1. K2LiMnAs2 (Ibam): ML-r2SCAN+rVV10 spin polarization ratio at the Fermi energy (absolute value) 98.8 %
2. Th2TiS6 (#12): ML-r2SCAN+rVV10 pressure derivative of the band gap -87 meV/GPa
3. MgTa8Ga4Ni3Ru2 (#124): ML-DFT-r2SCAN reflectivity at 550 nm 54.8 %
4. Cu2InBS4 (#82): ML-r2SCAN shifted to the HSE06 gap direct-transition absorption onset at α = 10 × 10⁴ cm⁻¹ 3.24 eV